README: all listed values are machine-learned estimates of what the stated method would give and should not be cited as calculations or measurements. Some random noise has been added.

Checked the ML-predicted HSE06 pairing energy (> 0 is attractive) for neutral defects for the complex formed by palladium in an interstitial position and carbon in an interstitial position (Pd_{i}–C_{i}) in zincblende SiGe (F-43m, No. 216, long-range-ordered alloy) and got about 1.58 eV.
For reference, the ML-predicted HSE06 association energy (isolated defects minus complex) for neutral pair from neutral constituents for the W–Sc complex (W_i–Sc_i) in Si (elemental silicon) is 0.95 eV.
For the association energy for neutral defects (positive if bound) of the Ti self-interstitial next to a Te substitutional on O in rutile TiO2, ML-predicted HSE06 yields -1.5 eV.
Going by ML-predicted r²SCAN, the bulk-to-interface segregation energy for Ga on a host lattice site located at the Si (110)/VGe2 boundary (remark: an idealized interface) should be about -0.92 eV.
For a complex of F at an interstitial site and vanadium at an interstitial site in zinc blende Si$_{0.5}$Ge$_{0.5}$ (an ordered alloy), ML-predicted HSE06 gives the binding energy (positive if they attract) (between neutral defects) as 0.9 eV.
For Tl (0001) bonded to MoB2 (01-12) (rhombohedral MoB2 structure) with 1.4e15 atoms/cm² of Cl in between (remark: not checked against measurements), we find the ML-predicted r²SCAN work of separation (relaxed separated slabs minus the joined interface, per unit area, with the impurity on its preferred side) to be about 1.7 J m⁻².
For the binding energy (positive if they attract) (between neutral defects) for Au on Ce's site next to Te on O's site in ceria (CeO2) (Fm-3m), the ML-predicted HSE06 value is about 3.7 eV.
Here the binding energy (positive if they attract) (between neutral defects) for a Fe(i)-Sc(Ti) pair in tetragonal SrTiO3 (I4/mcm) is given by ML-predicted HSE06 as 2.9 eV.
The short answer is that the ML-predicted r²SCAN+rVV10 relaxed separation work for Sb (0001) deposited over a sheet density of 5.2e14 N atoms per cm² on YB6 (111) (calcium hexaboride structure) (remark: this method has passed no lab check, and failed one on pairs that react) is 0.4 J m⁻².
The predicted E_bind (> 0 is attractive) for neutral pair from neutral constituents for S on Ge's site next to Ta on Si's site in zinc-blende SiGe (F-43m, an ordered alloy), using ML-predicted HSE06, is 1.44 eV.
Property: relaxed work of separation (impurity left on the energetically preferred surface); system: a film of Rh (001) on LaPO4 (010) (monazite structure) with 12.8 atoms/nm² of Cr at the interface (remark: not checked against measurements); ML-predicted r²SCAN value: 0.9 J m⁻².
This section concerns the N-Ca pair (Nᵢ–Ca_In) in indium gallium zinc oxide (P2/m, No. 10, modeled as an ordered alloy), whose pairing energy for neutral defects (positive if bound) in ML-predicted HSE06 is 1.2 eV.
ML-predicted r²SCAN predicts the segregation energy (best interface site versus semiconductor bulk, negative values favour pile-up) for an interface between Re and Si (001) containing a single Na interstitial (remark: an idealized interface) to be -1.6 eV.
Question: For Er3Si5 on Si (110) with In substituting for Si at the interface (remark: an idealized interface), what is the interfacial dopant segregation energy in ML-predicted r²SCAN? Answer: -1.48 eV.
